Ba2IrBiO6 (Fm-3m); ML-DFT (r2SCAN); imaginary part of the interband dielectric function at 1 eV: 0.318
ZnZrW (Fmm2); ML-DFT (r2SCAN); imaginary part of the interband dielectric function at 1 eV: 40.0
Sc3Ir4Ga (R-3m); ML-DFT (r2SCAN); imaginary part of the interband dielectric function at 1 eV: 59
Co4Al (P21/m); ML-DFT (r2SCAN); imaginary part of the interband dielectric function at 1 eV: 34.4
YZrIn2Co4 (I4mm); ML-DFT (r2SCAN); imaginary part of the interband dielectric function at 1 eV: 21.1
V2Sn (P4/nmm); ML-DFT (r2SCAN); imaginary part of the interband dielectric function at 1 eV: 28.1
HfTaAl2Co2Sn2 (P4/mmm); ML-DFT (r2SCAN); imaginary part of the interband dielectric function at 1 eV: 26.9
HoTa4Mn4O10 (I4mm); ML-DFT (r2SCAN); imaginary part of the interband dielectric function at 1 eV: 3.95
HfTeBiAs (P-6m2); ML-DFT (r2SCAN); imaginary part of the interband dielectric function at 1 eV: 25.2
BaCdSn4 (Cmcm); ML-DFT (r2SCAN); imaginary part of the interband dielectric function at 1 eV: 46.1
Ba3SnC (P63/mmc); ML-r2SCAN+rVV10; imaginary part of the interband dielectric function at 1 eV: 9.6
La3Rh4Sb4 (Immm); ML-DFT (r2SCAN); imaginary part of the interband dielectric function at 1 eV: 23.8
Ca2Mg5GePd2 (P-6m2); ML-DFT (r2SCAN); imaginary part of the interband dielectric function at 1 eV: 34.2
Hf4AlZnC2 (P-6m2); ML-DFT (r2SCAN); imaginary part of the interband dielectric function at 1 eV: 27.9
Mg2KBi (P21/m); ML-r2SCAN+rVV10; imaginary part of the interband dielectric function at 1 eV: 11.1
Sc2TaAs2N (P63/mmc); ML-r2SCAN+rVV10; imaginary part of the interband dielectric function at 1 eV: 24.8
LaNiRhB2C (I-4m2); ML-DFT (r2SCAN); imaginary part of the interband dielectric function at 1 eV: 20.5
La5SnS4 (Immm); ML-r2SCAN+rVV10; imaginary part of the interband dielectric function at 1 eV: 6.9
V3Mn2Ga (P4/mmm); ML-DFT (r2SCAN); imaginary part of the interband dielectric function at 1 eV: 29.3
ordered Hf0.5Zr0.5NbSe4 (P3m1); ML-r2SCAN+rVV10; imaginary part of the interband dielectric function at 1 eV: 4.89
Mg2Rh3Ge (P-3m1); ML-DFT (r2SCAN); imaginary part of the interband dielectric function at 1 eV: 24.7
HfFePd4 (Cmmm); ML-DFT (r2SCAN); imaginary part of the interband dielectric function at 1 eV: 26.9
ordered LaZr0.5Hf0.5P2 (R3m); ML-DFT (r2SCAN); imaginary part of the interband dielectric function at 1 eV: 9.4
Hf2PdZn3Ge4 (P-4m2); ML-DFT (r2SCAN); imaginary part of the interband dielectric function at 1 eV: 43.5